Values estimated by a neural network for materials that may not exist (not simulated directly)

Crystal	Space group	Functional	Cohesive energy with SOC [eV/atom]
Ir₅FeTi₄Hf₂	Immm, orthorhombic	ML-r²SCAN	6.47
In4WRu3	P4/mmm	ML-r²SCAN	4.17
MgU2InIr3Ru7	P2/m	ML-r²SCAN	5.71
SnCsF₅	Pmm2, orthorhombic	ML-r²SCAN	4.09
Al₃OsHf	C2/m, monoclinic	ML-r²SCAN	5.40
Hf₇H₁₃IO₅	P1, triclinic	ML-r²SCAN+rVV10	4.88
Pt₄LaGe	F4̄3m, cubic	ML-r²SCAN	5.39
Ir₂BaSb₂	P2₁/m, monoclinic	ML-r²SCAN	4.54
NaMgSb	P4/nmm	ML-r²SCAN+rVV10	2.52
Li3U2PuS6	P-43m	ML-r²SCAN	4.72
Cs6H3SeS2F3	P1	ML-r²SCAN+rVV10	3.22
IrCoTiNb	F4̄3m, cubic	ML-r²SCAN	6.06